PbHfO3/Ba0.5Ca0.5ZrO3 on SrHfO3(001); an ML model of a dielectric-dependent hybrid with spin–orbit coupling (remark: this method failed a lab check); CBM of Ba0.5Ca0.5ZrO3 relative to PbHfO3 0.95 eV
IrPdRh (010) (#59); ML-RPBE; energy of adsorption of NH (GGA-RPBE) 0.40 eV
NiCuAs6 (C2/m), Ni migration by the vacancy mechanism, path: the easiest; ML-r2SCAN on a learned potential's paths; activation energy for migration 1.94 eV
Hf2S3Te (#164); ML-r2SCAN+rVV10; shear modulus of elasticity 23.1 GPa
Bi4Te3 (Pnnm), neutral Te vacancy, Te-rich; ML-r2SCAN+rVV10; E_f 1.61 eV
largely disordered Cu3Ag/amorphous Al2O3; ML-DFT-r2SCAN (remark: a learned potential made the glass; this method failed a lab check); effective work function 4.24 eV
Be2F8W (#12); ML-DFT-HSE06; predicted band-gap energy 2.24 eV
Pd4Zn3Zr (114) (#139); ML-DFT-r2SCAN; r²SCAN adsorption energy of CO -1.32 eV
MoO2(10-1) [P2_1/c]/InSb(110) [F-43m] Schottky contact; ML-r2SCAN+rVV10 with HSE06 band edges (remark: this method failed a lab check); n-type Schottky barrier height -0.05 eV
Zr5C2 (C2/c); ML-r2SCAN, from the Fermi surface; mean plasma energy ħω_p 2.11 eV
WC(10-10) [P-6m2]/Y2O3(110) [Ia-3] Schottky contact; ML-r2SCAN+rVV10 with HSE06 band edges (remark: this method failed a lab check); n-type Schottky barrier height 2.34 eV
K2Sc2Sb2Te7 (C2), Zr on Sc's site; ML-r2SCAN with HSE06 band edges (remark: further charges may be stable); (+/0) level relative to the valence band maximum 1.05 eV
BiGeSe3 (#148); ML-r2SCAN+rVV10; incompressibility 27.5 GPa
SiSeH (Aem2); ML-r2SCAN+rVV10; average electron effective mass 0.49 m_0
K3NiO2 (#136), 300 K; ML-DFT-r2SCAN; lattice thermal conductivity κ_pure of isotopically pure material 1.27 W/m-K
PbSe3Sr (01-12) (#152); ML-DFT-r2SCAN; γ_surf 0.29 J m-2
Pt(001) on a B-terminated TaB2(0001) substrate; ML-r2SCAN+rVV10 (remark: this method failed a lab check); work of interfacial separation per unit area 4.32 J m-2
CoSn on amorphous ZrO2 with 4.5 O/nm² between them; ML-DFT-r2SCAN (remark: a learned potential made the glass; this method failed a lab check); effective work function 4.61 eV
O8Pt3Sr2 (#166); ML-r2SCAN, quasi-harmonic to first order; mean linear thermal expansion coefficient at 300 K from r2SCAN 4.8 ppm/°C
Ge6La11Sc4 (#12); ML-DFT-r2SCAN; free-carrier plasma frequency 1.30 eV
Ti3V/amorphous HfO2; ML-DFT-r2SCAN (remark: a learned potential made the glass; this method failed a lab check); effective work function 3.60 eV
BiCl24K8Ni2P (#2); ML-r2SCAN+U+rVV10; average electron effective mass 11.2 m_0
Si2TcW (210) (#62); ML-r2SCAN+rVV10; work function Φ 4.76 eV
Ga2P2Sr (10-10) (#194); an ML model of the study of adsorption in HSE06 (starting from r2SCAN+rVV10's structures); HSE06 ΔE_ads(S) -0.91 eV
Hf7Pt4Ta7Ti14Zr3 (#12); ML-DFT-r2SCAN; incompressibility 140 GPa
interface of InxAl1−xP (x = 0.6875) with In0.75Al0.25As0.9375P0.0625, strained to InP (001); ML-HSE06 with spin–orbit coupling (remark: this method failed a lab check); VBM of In0.6875Al0.3125P relative to In0.75Al0.25As0.9375P0.0625 -0.40 eV
Bi2Se5Te (#2); ML-DFT-r2SCAN; effective hole mass 0.68 m_0
interface of β-Ga2O3 with β-(AlxIn1−x)2O3 (x = 0.75), strained to β-Al0.5In0.25Ga1.25O3 (001); an ML model of a dielectric-dependent hybrid with spin–orbit coupling (remark: this method failed a lab check); CBM of β-Al1.5In0.5O3 relative to β-Ga2O3 0.83 eV
NaPS4Sr (103) (#11); ML-DFT-r2SCAN; VBM depth below vacuum 5.36 eV
As6Bi2F46Xe5 (#12); ML-r2SCAN+rVV10; predicted band-gap energy 3.34 eV
BMgRh3 (#221); ML-r2SCAN+rVV10; enthalpy of formation -0.43 eV/atom
a-Ta0.55Al0.45O1.22N0.55; an ML model of a learned potential; ρ 6.08 g/cm3